Compound  Method  Remark  Hole barrier from Al0.125Ga0.875As into Al0.3125Ga0.6875As0.8125P0.1875 [eV]
Al0.125Ga0.875As/Al0.3125Ga0.6875As0.8125P0.1875 on InP(001)  ML-HSE06+SOC  this method failed a lab check  0.1